SrTaNbMn2 (I-4m2)
functional: ML-r2SCAN
absorption of a small sphere in water (700 to 1350 nm): 5.34 μm²/μm³